* VNi2Sn13Sb5 (space group R3m): ML-r²SCAN (remark: probably metallic, and in good metals electrons carry most of the heat) glass limit of κ_lat 0.43 W/m·K